Estimated by a model fitted to DFT

Compound	Theory	Remark	Result
I4/mcm CuAl2(101) on Pnma TiB(001)	ML-r2SCAN+rVV10	-	work per unit area to separate the interface into two free surfaces 3.67 J/m2
NaMgF3(001) (Pnma)/AlP(110) (F-43m)	ML-r2SCAN+rVV10	-	work per unit area to separate the interface into two free surfaces 1.34 J/m2
Ir2P(111) (Fm-3m)/ZnSe(110) (F-43m)	ML-r2SCAN+rVV10	this method failed a lab check: work of separation	work per unit area to separate the interface into two free surfaces 1.28 J/m2
P63/mmc Nb2GaC(0001) on P-31m PbSb2O6(10-12)	ML-r2SCAN+rVV10	this method failed a lab check: work of separation	work per unit area to separate the interface into two free surfaces 3.75 J/m2
Cu3Al(100) (Pmmn)/Be(10-11) (P63/mmc)	ML-r2SCAN+rVV10	-	work per unit area to separate the interface into two free surfaces 3.06 J/m2
Po(100) (Pm-3m)/Ti3B4(001) (Immm)	ML-r2SCAN+rVV10	-	work per unit area to separate the interface into two free surfaces 2.32 J/m2
Pt2Si(112) (I4/mmm)/ScCl3(0001) (R-3)	ML-r2SCAN+rVV10	this method failed a lab check: work of separation	work per unit area to separate the interface into two free surfaces 0.29 J/m2
ErMg(110) (Pm-3m)/Cu3TaS4(100) (P-43m)	ML-r2SCAN+rVV10	this method failed a lab check: work of separation	work per unit area to separate the interface into two free surfaces 1.97 J/m2
LaS(100) (Fm-3m)/InOF(101) (Fddd)	ML-r2SCAN+rVV10	this method failed a lab check: work of separation	work per unit area to separate the interface into two free surfaces 2.42 J/m2
Pt(111) on Ti-ended Ti5Si3(0001) (Mn5Si3 structure)	ML-r2SCAN+rVV10	this method has passed no lab check, and failed one on pairs that react	reversible work per unit area to separate the interface into two free surfaces 5.46 J/m2
FeSe2(101) (Pnnm)/Cu2ZnSiTe4(001) (I-42m)	ML-r2SCAN+rVV10	-	work per unit area to separate the interface into two free surfaces 0.79 J/m2
Fm-3m Co(111) on R-3c NaNO3(0001)	ML-r2SCAN+rVV10	this method failed a lab check: work of separation	work per unit area to separate the interface into two free surfaces 1.49 J/m2
SmRh(110) (Pm-3m)/Na2Te(111) (Fm-3m)	ML-r2SCAN+rVV10	this method failed a lab check: work of separation	work per unit area to separate the interface into two free surfaces 0.7 J/m2
MoC(10-10) (P-6m2)/FeSe2(010) (Pnnm)	ML-r2SCAN+rVV10	this method failed a lab check: work of separation	work per unit area to separate the interface into two free surfaces 1.45 J/m2
SrHg(110) (Pm-3m)/Pt2B(0001) (P63/mmc)	ML-r2SCAN+rVV10	-	work per unit area to separate the interface into two free surfaces 2.82 J/m2
ZnO(0001)A (P63mc)/CuScO2(10-10) (P63/mmc)	ML-r2SCAN+rVV10	-	work per unit area to separate the interface into two free surfaces 1.69 J/m2